Machine-learning estimates, not calculations

wurtzite GaN, Cd_Ga-Ni_i complex / ML-predicted HSE06 / binding energy of the -1 complex 0.33 eV
diamond cubic Si (space group Fd-3m), one Co atom in an interstitial position as a nearest neighbour of Se substituting for Si / ML-estimated HSE06 / defect-pair binding energy for Se_Si(0) + Co_i(+1) → Se_Si–Co_i(+1) 0.56 eV
AlAs, Zr on Al moving with a neighbouring V_Al in the -2 charge state, zinc-blende / ML-r2SCAN / migration enthalpy 1.98 eV
rutile SnO2, Ba on Sn's site next to Na on Sn's site / ML-HSE06 (remark: shallow levels aren't counted) / ε(-3/-4) above the valence band maximum 2.53 eV
ZrO2 (space group P21/c), Mo atom at an interstitial site with charge +4, monoclinic / ML-predicted HSE06 / migration barrier 2.39 eV
bulk hexagonal BN, interstitial Cu atom and a single C atom replacing B on neighbouring sites / ML-predicted HSE06 (remark: shallow levels aren't counted) / location of ε(+1/0) above the valence band edge 2.83 eV
bixbyite In2O3, gallium substituting for indium next to a chlorine interstitial / ML-HSE06 / binding energy evaluated at the host's own trapped hole's level 0.27 eV
alpha-quartz SiO2 (space group P3221), 1NN complex of an extra H atom between lattice sites with Li at an interstitial site / surrogate HSE06 / complex binding energy, H_i(-1) + Li_i(+1) → H_i–Li_i(0) 1.91 eV
wurtzite BeO, Lu substituting for Be in the first coordination shell of a vacant O site / estimated HSE06 (remark: shallow levels aren't counted) / transition level above valence band (+3/+2) 2.88 eV
MgO, Cl substituting O and migrating via a O vacancy in the +3 charge state, rock-salt / surrogate HSE06 / migration barrier 2.22 eV
zincite (ZnO), Mg_Zn substitutional defect as a nearest neighbour of substitutional Sb on the Zn site / ML-estimated HSE06 (remark: shallow levels aren't counted) / ε(+2/+1) − E_V 1.68 eV
tetragonal SrTiO3, C_O-Ta_Ti pair / ML-estimated HSE06 / binding energy of the 0 complex 0.06 eV
HfZrO4 (space group Pc), C on Hf's site next to La on Hf's site, an ordered alloy / surrogate HSE06 / binding energy (Fermi level at the conduction band's bottom) 0.14 eV
β-Si3N4 (space group P63/m), nearest-neighbour pair of an extra O atom between lattice sites and I occupying one N site / surrogate HSE06 (remark: shallow levels aren't counted) / 0/-2 level relative to the VBM 4.69 eV
α-Al2O3, O_i defect and substitutional Sb on the Al site side by side / surrogate HSE06 (remark: shallow levels aren't counted) / +3/+2 level relative to the VBM 0.37 eV
monoclinic HfO2, Y at a site normally held by Hf next to the O interstitial / ML-predicted HSE06 / binding energy of the neutral pair 1.08 eV
zinc-blende GaAs (space group F-43m), Ga_i defect paired with an interstitial Fe atom at nearest-neighbour distance / ML-predicted HSE06 (remark: shallow levels aren't counted) / +3/+2 charge-state transition energy above the VBM 0.2 eV
zinc-blende SiGe, complex of S replacing a Ge atom and an extra, interstitial Si atom, an ordered alloy / surrogate HSE06 / complex binding energy, S_Ge(+1) + Si_i(0) → S_Ge–Si_i(+1) 1.61 eV
2H-MoS2 (space group P63/mmc), C_Mo-O_S complex / estimated HSE06 (remark: shallow levels aren't counted) / 0/-1 thermodynamic level (from VBM) 0.46 eV
4H-SiC (space group P63mc), complex of Pd at a Si site and interstitial Li / estimated HSE06 / binding energy of the 0 complex 1.04 eV
wurtzite AlN (space group P63mc), Fe in place of one Al atom next to a N_i interstitial / ML-predicted HSE06 / binding energy (positive if they attract) (Fe_Al(0) + N_i(+1) → Fe_Al–N_i(+1)) 0.63 eV
Sc2O3 (space group Ia-3), S hopping via vacancies, bixbyite, on O's site, paired with a vacancy of O, charge +2 / ML-r2SCAN / migration barrier 1.83 eV
zinc-blende CdTe, Si(i)(0) / ML-HSE06 / kinetic barrier to long-range diffusion 0.6 eV
rutile TiO2 (space group P42/mnm), Fe on Ti's site next to S on O's site / estimated HSE06 (remark: shallow levels aren't counted) / distance of the -1/-2 level below the conduction band 0.34 eV
ZnSe (space group F-43m), vacancy-assisted Be on Zn sites (with V_Zn) in charge state -2, zinc-blende / ML-HSE06 / migration enthalpy 1.59 eV
ZrSiO4 (space group I41/amd), 1NN complex of a single Y atom replacing Zr with Be substituting for Si / ML-estimated HSE06 / binding energy (positive if they attract) (Fermi level at the valence band's top) 0.92 eV
sinoite (Si2N2O), F at an interstitial site next to the Na_i defect / ML-predicted HSE06 (remark: shallow levels aren't counted) / +1/0 ionization level above the VBM 0.35 eV
β-Ga2O3, single Te atom replacing O and Te substituting for O on neighbouring sites / estimated HSE06 / pair binding energy for a Fermi level at the host's own trapped hole's level -1.92 eV
C (space group Fd-3m), N_i-Ni_i complex / ML-predicted HSE06 / complex binding energy for total charge 0 2.44 eV
alpha-Ge, P on Ge's site next to interstitial Cl / surrogate HSE06 / binding energy of the complex formed via P_Ge(+1) + Cl_i(0) + e⁻ → P_Ge–Cl_i(0) 0.68 eV
rutile GeO2, Sn on Ge's site next to interstitial N / estimated HSE06 / binding energy (attraction positive) for Sn_Ge(0) + N_i(+2) → Sn_Ge–N_i(+2) 0.01 eV
crystalline InGaZnO4, with Ga and Zn ordered in rows, nearest-neighbor pair of a F interstitial and a Sc_Zn substitution / surrogate HSE06 (remark: shallow levels aren't counted) / +1/0 level relative to the VBM 0.52 eV